# ML estimates for possibly hypothetical materials

With ML-r2SCAN+rVV10, we obtain for rhombohedral NaAsF (R$\bar{3}$m) a conduction-band effective mass of 0.32 m0. Calculations on a dilute Bi solute in Mo (Pm-3n) with ML-DFT (r2SCAN) yield an enthalpy of solution from the pure element of 1.96 eV. Calculations on Cs3Sr2Tl2PtBr8 (P4mm) with ML-r2SCAN+rVV10 yield a shear modulus G of 8.3 GPa. With ML-DFT (r2SCAN), we obtain for the (1 0 $\bar{1}$) surface of monoclinic Cs$_{2}$Rb$_{2}$Hf$_{3}$O$_{9}$ (cesium rubidium hafnium oxide) (P2$_{1}$/m) a surface energy per unit area of 0.34 J/m^2. Calculations on tetragonal Al$_{27}$AsN$_{26}$ (I$\bar{4}$m2) with ML-DFT (r2SCAN) yield a ΔH$_{f}$ of -1.54 eV atom⁻¹. Calculations on a Pt(111)/BaNiF$_{6}$(11$\bar{2}$0) Schottky contact with ML-r2SCAN+rVV10 with HSE06 band edges (remark: this method failed a lab check) yield an n-type Schottky barrier height of 0.52 eV. Calculations on KPuScTlSe4 (P2/m) with ML-r2SCAN+rVV10 yield a ΔH$_{f}$ of -1.62 eV atom⁻¹. With ML-DFT (r2SCAN), we obtain for cubic YFeRhSn intermetallic (F$\bar{4}$3m) an ω$_{p}$ of 2.36 eV. With ML-DFT (r2SCAN), we obtain for Co and Zn on each other's sites in Hf5Co6Zn (Immm) (charge: 0) a ΔE for site exchange of a nearby atom pair of 0.47 eV. Calculations on amorphous Sc46Si39Y15 oxynitride with 20% N with ML-hybrid DFT (HSE06) (remark: a learned potential made the glass) yield an estimated gap with tail states of 4.38 eV. With ML-r2SCAN+rVV10, we obtain for the Zn(10$\bar{1}$0)–1L α-In$_{2}$Se$_{3}$ (tetrahedral In down) interface an unrelaxed work of separation W$_{sep}$ of 0.31 J/m^2. Calculations on orthorhombic LiVWS$_{4}$ (lithium vanadium tungsten sulfide) (Pmma) with ML-r2SCAN+rVV10 yield a shear modulus G of 45.0 GPa. With ML-r2SCAN+rVV10, we obtain for amorphous La56Hf36Al8 oxide (remark: a learned potential made the glass) a per-atom formation energy of -3.71 eV atom⁻¹. With ML-r2SCAN+rVV10 with HSE06 band edges, we obtain for Pnma NiGe(001) on P-4m2 AlGaAs2(100) [zincblende (110)] (remark: this method failed a lab check) an n-type Schottky barrier height of 1.04 eV. Calculations on orthorhombic Co$_{2}$As (cobalt arsenide) (Pnma) with ML-DFT (r2SCAN) yield a shear modulus G of 62 GPa. Calculations on the (11$\bar{2}$2) surface of hexagonal Mg$_{8}$BeAs$_{6}$ (magnesium beryllium arsenide) (P6$_{3}$/mcm) (from the bulk band edges) with ML-hybrid DFT (HSE06) yield a valence band maximum below the vacuum level of 4.52 eV. Calculations on Ta2Ni3Cu (P4mm) with ML-DFT (r2SCAN) yield a ΔH$_{f}$ of -0.19 eV atom⁻¹. With ML-r2SCAN+rVV10, we obtain for tetragonal MnMgSr$_{4}$Ba$_{4}$Te$_{10}$ (I4) (at 300 K) a κ$_{L}$ (isotopically pure) of 1.34 W/(m K). Calculations on the AlP/HgMgS (6.25% Hg) heterojunction, pseudomorphic on GaP(110) with ML-HSE06 + spin-orbit coupling (remark: this method failed a lab check) yield a valence band step from Hg$_{0.0625}$Mg$_{0.9375}$S to AlP of 1.31 eV. Calculations on triclinic AgPa$_{2}$F$_{12}$ (silver protactinium fluoride) (P$\bar{1}$) with ML-r2SCAN+rVV10 (remark: without LO-TO splitting) yield a top zone-centre optical mode of 637 cm-1. With ML-HSE06 + spin-orbit coupling, we obtain for the InAsP (68.75% P)/InAlP (68.75% In) heterojunction, pseudomorphic on AlSb(001) (remark: this method failed a lab check) a valence band step from In$_{0.6875}$Al$_{0.3125}$P to InAs$_{0.3125}$P$_{0.6875}$ of 0.10 eV. Calculations on VCo$_{2}$Te$_{3}$ in bilayer form with ML-r2SCAN+rVV10 (remark: this method failed a lab check) yield a work of separation of 0.345 J/m^2. Calculations on Cmcm SrSn(111) on P4/nmm SrTiN2(001) with ML-r2SCAN+rVV10 (remark: this method failed a lab check) yield a work of separation of 0.66 J/m^2. With ML-hybrid DFT (HSE06), we obtain for melt-quenched amorphous (MgO)$_{0.45}$(TiO$_{2}$)$_{0.32}$(SiO$_{2}$)$_{0.23}$ (remark: a learned potential made the glass) an estimated gap with tail states of 4.46 eV. With ML-DFT (r2SCAN), we obtain for a neutral carbon-site vacancy (V$_{\mathrm{C}}$) in orthorhombic La$_{2}$C (lanthanum carbide) (Cmce) (C-rich) an energy of formation of 0.80 eV. With ML-DFT (r2SCAN), we obtain for a-Fe$_{60}$Co$_{13}$Si$_{17}$B$_{10}$ (at.%) (remark: a learned potential made the glass) a density ρ of 7.08 g/cm^3. With ML-DFT (r2SCAN), we obtain for trigonal Fe$_{3}$Mo$_{2}$Ir$_{3}$Pt$_{8}$ intermetallic (P3$_{1}$21) an ω$_{p}$ of 2.73 eV. With ML-DFT (PBEsol), we obtain for monoclinic Y$_{3}$TiBiSb$_{3}$ (yttrium titanium bismuth antimonide) (P2/m) an estimated electronic band gap of 0.00 eV. Calculations on hexagonal Zn$_{2}$Ba$_{2}$Sb$_{2}$O(11$\bar{2}$0) (P6$_{3}$/mmc) with ML-DFT (r2SCAN) yield a surface energy per unit area of 0.63 J/m^2. Calculations on the (11$\bar{2}$1) surface of hexagonal BaLaPdTe$_{3}$ (barium lanthanum palladium telluride) (P$\bar{6}$2m) with ML-RPBE yield a ΔE$_{ads}$(OH) at the RPBE level of -0.53 eV. Calculations on orthorhombic SmLuSc$_{2}$O$_{6}$ (samarium lutetium scandium oxide) (Ibca) with ML-DFT (r2SCAN) yield an ion-clamped dielectric constant (r²SCAN) of 4.12. Calculations on RuP$_{2}$(010) deposited on monoclinic BiVO$_{4}$(110), lattice match 2 with ML-r2SCAN+rVV10 with HSE06 band edges yield a valence band step from BiVO$_{4}$ to RuP$_{2}$ of 1.45 eV.